Machine-learning estimates, not calculations

According to ML-DFT-HSE06, the vacancy–In complex (V_C–In_C) in 4H-silicon carbide (remark: shallow levels aren't counted) has an E(0/-) - E_VBM of 2.1 eV.